Machine-learning estimates, not calculations

Task: estimate the ML-estimated r²SCAN+rVV10 result for tetragonal Ta3B2(110) on hexagonal Hf2S(0001).
Answer: ideal work of separation (W_sep) 5.2 J/m²

Q: What does ML-estimated r²SCAN+rVV10 give for P21/m ZrTe3(10-1) on P63/mcm Zr5Ge3(10-10)?
A: The ideal work of separation (W_sep) is 2.5 J/m².

Q: What does ML-estimated r²SCAN+rVV10 give for P63/mmc ZrNi3(0001) on P6/mmm TaB2(0001)?
A: The ideal work of separation (W_sep) is 4.8 J/m².

Task: estimate the ML-estimated r²SCAN+rVV10 result for rhombohedral YOF(0001) on tetragonal ZnF2(100).
Answer: ideal work of separation (W_sep) 0.8 J/m²

Q: What does ML-estimated r²SCAN+rVV10 give for hexagonal Sm(0001) on orthorhombic TcP3(100) (remark: this method failed a lab check: work of separation)?
A: The ideal work of separation (W_sep) is 3 J/m².

Task: estimate the ML-estimated r²SCAN+rVV10 result for hexagonal NbSe2(0001) on hexagonal Ti(10-10).
Answer: ideal work of separation (W_sep) 2.9 J/m²

Task: estimate the ML-estimated r²SCAN+rVV10 result for cubic LaPt2(100) on α-Pt2Si(100).
Answer: ideal work of separation (W_sep) 2.9 J/m²

Task: estimate the ML-estimated r²SCAN+rVV10 result for B2 ErMg(100) on tetragonal Nb5Si3(110).
Answer: ideal work of separation (W_sep) 3.1 J/m²

Task: estimate the ML-estimated r²SCAN+rVV10 result for cubic TiIr3(100) on cubic Ca(100).
Answer: ideal work of separation (W_sep) 3.2 J/m²

Task: estimate the ML-estimated r²SCAN+rVV10 result for Cmcm Zr3AlN(010) on R-3m SrCN2(01-12) (remark: this method failed a lab check: work of separation).
Answer: ideal work of separation (W_sep) 1.2 J/m²

Task: estimate the ML-estimated r²SCAN+rVV10 result for L12 NbIr3(100) on cubic InAs(100) (remark: this method failed a lab check: work of separation).
Answer: ideal work of separation (W_sep) 3.5 J/m²

Q: What does ML-estimated r²SCAN+rVV10 give for tetragonal YB4(001) on orthorhombic antiperovskite Sr3SiO(010) (remark: this method failed a lab check: work of separation)?
A: The ideal work of separation (W_sep) is 2.8 J/m².

Q: What does ML-estimated r²SCAN+rVV10 give for cubic YB12(110) on SiC(110) [F-43m] (remark: this method failed a lab check: work of separation)?
A: The ideal work of separation (W_sep) is 4.5 J/m².

Task: estimate the ML-estimated r²SCAN+rVV10 result for hexagonal Co(0001) on anti-ThCr2Si2-type La2BiO2(103).
Answer: ideal work of separation (W_sep) 1.7 J/m²

Q: What does ML-estimated r²SCAN+rVV10 give for α-MoB(001) on stannite Cu2CdGeTe4(001) (remark: this method failed a lab check: work of separation)?
A: The ideal work of separation (W_sep) is 1.5 J/m².

Task: estimate the ML-estimated r²SCAN+rVV10 result for cubic HfN(100) on L10 MnPt(001).
Answer: ideal work of separation (W_sep) 2.8 J/m²

Task: estimate the ML-estimated r²SCAN+rVV10 result for fluorite-type NiSi2(111) on cubic Co2MnSi(111).
Answer: ideal work of separation (W_sep) 5 J/m²

Q: What does ML-estimated r²SCAN+rVV10 give for cubic TiN(100) on cubic RbH(100) (remark: this method failed a lab check: work of separation)?
A: The ideal work of separation (W_sep) is 0.5 J/m².

Task: estimate the ML-estimated r²SCAN+rVV10 result for CsCl-type NdHg(110) on trigonal Co2AlSi2(0001).
Answer: ideal work of separation (W_sep) 2.5 J/m²

Task: estimate the ML-estimated r²SCAN+rVV10 result for fcc Au(111) on rhombohedral B(10-11) (remark: this method failed a lab check: work of separation).
Answer: ideal work of separation (W_sep) 2.8 J/m²

Task: estimate the ML-estimated r²SCAN+rVV10 result for Sb(0001) bonded to MgF2(110) (rutile type) (remark: this method failed a lab check: a work of adhesion's change between two substrates).
Answer: separation work 0.3 J/m²

Task: estimate the ML-estimated r²SCAN+rVV10 result for P63/mmc Cd(0001) on I4/mcm Hf2Ge(112).
Answer: ideal work of separation (W_sep) 2.1 J/m²

Q: What does ML-estimated r²SCAN+rVV10 give for orthorhombic KO(010) on hexagonal CuAlO2(10-10)?
A: The ideal work of separation (W_sep) is 0.4 J/m².

Task: estimate the ML-estimated r²SCAN+rVV10 result for Cmc21 MoP2(021) on P63/mmc Sr(0001).
Answer: ideal work of separation (W_sep) 1.9 J/m²